- orthorhombic BAlN2 [Pmc21, orthorhombic], neutral B vacancy (V_B), B-rich: ML-r²SCAN formation energy 7.2 eV